Surrogate-model predictions

Compound; Theory; Work of separation [J/m²]
film of Ru5Si3(110) on ZrRu(110); estimated r2SCAN+rVV10; 4.34
film of CaF2(111) on Nd2O3(0001); estimated r2SCAN+rVV10; 1.42
film of Ti4O5(001) on VB2(10-12); estimated r2SCAN+rVV10; 3.74
film of FePd(001) on PtSi(101); estimated r2SCAN+rVV10; 3.56